Surrogate-model predictions

wurtzite gallium mononitride (space group P6<sub>3</sub>mc), phosphorus-molybdenum pair (P<sub>N</sub>–Mo<sub>Ga</sub>); surrogate hybrid DFT (HSE06) (remark: shallow levels aren't counted); (+1/0) charge transition level above the VBM: 2.48 eV